A fitted model's guesses for materials that may not exist.

Ag₈Ga₃In₈Hf₃Y₂ (Cmcm)
functional: ML-r2SCAN
atomization energy per atom: 3.5 eV per atom

Tb₂Pd₁₂P₇ (terbium palladium phosphide) (P6̄)
functional: ML-r2SCAN
theoretical density: 9 g/cc